README: all listed values are machine-learned estimates of what the stated method would give and should not be cited as calculations or measurements. Some random noise has been added.

Note that the surrogate HSE06 trap binding energy (last interstitial only, all species neutral, positive if trapped) for Ti at an interstitial site added to a complex of one vacancy and two Zn on adjoining lattice sites in diamond cubic Si (Fd-3m) is 2.2 eV.
When Au at an interstitial site in the interfacial region of Bi/Ge(001) (remark: an idealized interface) is treated with surrogate r²SCAN, the segregation energy (negative when the best interface site is more stable than a site inside the semiconductor) is about -2.4 eV.
If surrogate r²SCAN is used for a single Nb interstitial at the interface of Ru₂P (relaxed from COD 9009203) on Ge(111) (remark: an idealized interface), the resulting segregation energy (minimum dopant energy over interface sites minus its energy within the semiconductor) is -4.1 eV.
The table lists the surrogate HSE06 association energy (neutral pair from neutral constituents, energy released on pairing) for the Mo_i-V_Zn complex in ZnO as 7.37 eV.
System: Al on a host lattice site at the interface of Mo₃Ge (A15) on Si(111) (remark: an idealized interface); functional: surrogate r²SCAN; minimum segregation energy (interface minus semiconductor interior, at the most favourable site): -1.05 eV.
For In on a host lattice site where NbRh₃ meets Si(001) (remark: an idealized interface), the dopant segregation energy at the surrogate r²SCAN level of theory is -1.4 eV.
For a system consisting of the Bi$_\text{O}$–Hf$_\text{Ge}$ center in tetragonal germania, the surrogate HSE06 pair binding energy for neutral pair from neutral constituents (positive means attraction) is -0.5 eV.
Evaluating the incremental interstitial binding energy for one Li atom in an interstitial position added to the vacancy-dopant cluster N3V in germanium (remark: all defects neutral) with surrogate HSE06 gives about 2.6 eV.
What does surrogate r²SCAN give for the impurity-modified work of separation of the Cr(110)-on-HfO₂(-111) (baddeleyite type) interface carrying 5.7 S atoms per square nanometre (remark: not checked against measurements)? 0.5 J m-2.
For an overlayer of Rh(001) on Ga₂O₃(100) (β-gallia type) with S at 0.22 monolayer coverage at the buried interface (remark: this method failed a lab check: a work of adhesion's change between two substrates), the surrogate r²SCAN+rVV10 relaxed work of separation (cost per unit area of detaching the film, with the impurity on the more favourable face) is 0.4 J m-2.
The surrogate r²SCAN number for the bulk-to-interface segregation energy of Zn substituting for Si at the junction of HfNi₂Si₂ (relaxed from COD 1539240) and Si(001) (remark: an idealized interface) is -1.73 eV.
Within the surrogate HSE06 approximation, the binding energy (positive if they attract) (between neutral defects) for Be on Si's site next to interstitial Cr in Si2N2O (Cmc21) takes the value 6.6 eV.
For the amorphous Mg₀.₈Al₀.₂O₁.₁/Si(001) heterointerface hosting one Pd atom in an interstitial position (remark: an idealized interface; a learned potential made the glass), we find the surrogate r²SCAN dopant segregation energy (positive if the dopant prefers the semiconductor interior to every interface site) to be -0.4 eV.
The predicted relaxed work of separation for Cu(111) in contact with B-terminated aluminium diboride-structured HfB₂(0001) across an interface containing N at a dose of 3.9e14 cm^-2 (remark: not checked against measurements), using surrogate r²SCAN, is 2.3 J m-2.
In surrogate r²SCAN, the minimum segregation energy (interface minus semiconductor interior, at the most favourable site) associated with a single Zn interstitial located at the Si(110)/VSi₂ (CrSi2 type) boundary (remark: an idealized interface) is -1.8 eV.
Our surrogate r²SCAN estimate of the relaxed film-substrate work of separation for a layer of Hf(0001) on a substrate of anti-CdI2-structured Ta₂C(01-11) with F at an areal density of 4.8 nm^-2 sandwiched between them (remark: not checked against measurements) is about 2.1 J m-2.
